Formula  Symmetry  Functional  Static k value
Sr4Mg3F14  P-1, No. 2  ML-r²SCAN  9.5
Li8Bi2PdO10  P3221  ML-r²SCAN  13.7